Machine-learning estimates, not calculations

formula & symmetry & system & functional & remark & result \\
\hline
rutile (TiO2) & - & substitutional La on the Ti site and an extra N atom between lattice sites on neighbouring sites & estimated HSE06 & shallow levels aren't counted & thermodynamic charge transition level (+2/+1) from the valence band 0.79 eV \\
Al2O3 & - & Sb substituting Al and migrating via a Al vacancy [-3], θ-phase & surrogate r2SCAN & - & hopping barrier for long-range diffusion 2.77 eV \\
α-GaN & - & Y on Ga's site next to Zn on Ga's site & ML-predicted HSE06 & - & binding energy, neutral complex from neutral partners 0.12 eV \\
zinc-blende GaAs & F-43m & Zr on the Ga site next to an extra, interstitial Ga atom & ML-HSE06 & shallow levels aren't counted & +4/+2 charge-state transition energy above the VBM 0.05 eV \\
zinc-blende SiGe & - & B on Si's site next to Ca on Ge's site, an ordered alloy & ML-predicted HSE06 & shallow levels aren't counted & transition level below conduction band (0/-1) 0.74 eV \\
zinc-blende ZnTe & - & Hf atom occupying a Zn site next to a Cu interstitial & ML-estimated HSE06 & shallow levels aren't counted & transition level for +3/+1 relative to the VBM 1.01 eV \\
4H-SiC & - & Ag on C's site next to P on C's site & ML-HSE06 & - & binding energy of the pair in charge state -1 0.8 eV \\
monoclinic ZrO2 & P21/c & Si substituting for O and a vacant O site side by side & estimated HSE06 & shallow levels aren't counted & thermodynamic charge transition level (0/-1) from the valence band 4.48 eV \\